Values estimated by a neural network for materials that may not exist (not simulated directly):

Task: estimate the ML-RPBE result for the (110) surface of Co4Pt3Ge (Im-3m).
Answer: adsorption energy of S by RPBE -1.5 eV

Q: What does ML-r2SCAN give for a CoLa2N(101) slab (Immm, No. 71)?
A: The adsorption energy of CO by r2SCAN is -2.5 eV.

Task: estimate the ML-RPBE result for the (100) surface of Y3Cr3Zn8 (Immm).
Answer: adsorption energy of OH by RPBE -1.7 eV

Q: What does an ML model of the study of adsorption in HSE06+D4 (starting from r2SCAN's structures) give for the (210) surface of Sc11Ge10 (I4/mmm)?
A: The adsorption energy of H by HSE06+D4 is -1.2 eV.

Task: estimate the ML model of the study of adsorption in HSE06 (starting from r2SCAN+rVV10's structures) result for the (100) surface of HfAs2P3 (P21/m).
Answer: adsorption energy of O by HSE06 0.3 eV

Q: What does ML-r2SCAN give for the (001) surface of MoRu (Pmma)?
A: The adsorption energy of H by r2SCAN is -0.8 eV.

Task: estimate the ML model of the study of adsorption in HSE06+D4 (starting from r2SCAN+rVV10's structures) result for the (100) surface of Tl4TeS5 (P-1).
Answer: adsorption energy of S by HSE06+D4 0.5 eV

Task: estimate the ML-RPBE result for a Sn4Mg3(01-12) slab (R-3m, No. 166).
Answer: adsorption energy of CO by RPBE -0.3 eV

Q: What does ML-RPBE give for the (123) surface of Zr6Ir5Cu (Immm)?
A: The adsorption energy of CO by RPBE is -1.7 eV.

Q: What does ML-RPBE give for a FeAg2As(010) slab (Cmcm, No. 63)?
A: The adsorption energy of C by RPBE is 3.9 eV.

Q: What does ML-r2SCAN give for a Ge8Te(112) slab (I4/mmm, No. 139)?
A: The adsorption energy of OOH by r2SCAN is 3.2 eV.

Task: estimate the ML-r2SCAN result for the (001) face of BAM (magnesium aluminum boride).
Answer: adsorption energy of OOH by r2SCAN 1.7 eV

Task: estimate the ML-BEEF-vdW, on RPBE's structures result for an InPt6Hf(312) slab (P4/mmm, No. 123).
Answer: adsorption energy of N by BEEF-vdW 0.4 eV

Q: What does ML-RPBE give for a Pt6RuFe(111) slab (Pm-3m, No. 221)?
A: The adsorption energy of N by RPBE is -0.1 eV.

Task: estimate the ML model of the study of adsorption in HSE06 (starting from r2SCAN's structures) result for the (103) surface of CuAlTiS4 (Imma).
Answer: adsorption energy of S by HSE06 0.3 eV

Task: estimate the ML model of the study of adsorption in HSE06 (starting from r2SCAN's structures) result for an InBi2S4(0001) slab (R-3m, No. 166).
Answer: adsorption energy of N by HSE06 2.1 eV

Q: What does ML-BEEF-vdW, on RPBE's structures give for a Ga5Nb6(10-10) slab (P63/mmc, No. 194)?
A: The adsorption energy of OH by BEEF-vdW is -2.0 eV.

Q: What does ML-RPBE give for a kesterite SnZnAg2Te4(100) slab?
A: The adsorption energy of H by RPBE is 0.4 eV.

Q: What does an ML model of the study of adsorption in HSE06+D4 (starting from r2SCAN's structures) give for the (100) surface of HfTi3N4 (Pm-3m)?
A: The adsorption energy of N by HSE06+D4 is 0.6 eV.

Task: estimate the ML-BEEF-vdW, on RPBE's structures result for a Pt6Fe2Ti(111) slab (C2/c, No. 15).
Answer: adsorption energy of OH by BEEF-vdW -0.8 eV

Q: What does an ML model of the study of adsorption in HSE06 (starting from r2SCAN+rVV10's structures) give for an ordered Mg0.5Zn0.5Se(112) slab (P-4m2, No. 115)?
A: The adsorption energy of S by HSE06 is 0.6 eV.

Task: estimate the ML-r2SCAN result for a Ga2Pt3Al6Si(123) slab (Immm, No. 71).
Answer: adsorption energy of CH3 by r2SCAN 0.2 eV

Task: estimate the ML-RPBE result for the (10-14) surface of Sc2SnSe (R-3m).
Answer: adsorption energy of CH3 by RPBE 0.8 eV

Task: estimate the ML model of the study of adsorption in HSE06+D4 (starting from r2SCAN's structures) result for the (10-11) surface of Mn4AsPo3 (P-6m2).
Answer: adsorption energy of O by HSE06+D4 0.4 eV

Task: estimate the ML-r2SCAN result for an ordered ThSb0.875As0.125(011) slab (Imma, No. 74).
Answer: adsorption energy of H by r2SCAN -0.7 eV

Q: What does ML-RPBE give for a Ni6B3Mo2As(010) slab (Cmcm, No. 63)?
A: The adsorption energy of H by RPBE is -0.3 eV.

Task: estimate the ML-RPBE result for the (112) surface of In2MgBi4 (P-4m2).
Answer: adsorption energy of H by RPBE 0.4 eV

Q: What does ML-RPBE give for the (0001) surface of CsK2Au3Bi2 (R-3m)?
A: The adsorption energy of H by RPBE is 0.9 eV.

Q: What does an ML model of the study of adsorption in HSE06 (starting from r2SCAN+rVV10's structures) give for a Sn2Sr3O7(001) slab (I4/mmm, No. 139)?
A: The adsorption energy of CO by HSE06 is -0.5 eV.

Q: What does an ML model of the study of adsorption in HSE06 (starting from r2SCAN's structures) give for a HfSnN2(0001) slab (R-3m, No. 166)?
A: The adsorption energy of H by HSE06 is 0.1 eV.

Q: What does ML-BEEF-vdW, on RPBE's structures give for a Pd6MnTi(001) slab (P4/mmm, No. 123)?
A: The adsorption energy of O by BEEF-vdW is 0.4 eV.

Task: estimate the ML-RPBE result for the (110) surface of Lu2Mg2MnAgPd12 (P42/mnm).
Answer: adsorption energy of CO by RPBE -1.4 eV